Surrogate-model predictions

With estimated DFT-HSE06, we obtain for Co interstitial migration in monoclinic zirconium oxide (space group P2_1/c, #14) (q=+3) a migration barrier of 3.43 eV.

With ML-estimated DFT-HSE06, we obtain for an O–Sn defect pair (O_Te–Sn_Zn) in ZnTe (zinc telluride) (remark: shallow levels aren't counted) a transition level (+2/0) above E_v of 0.77 eV.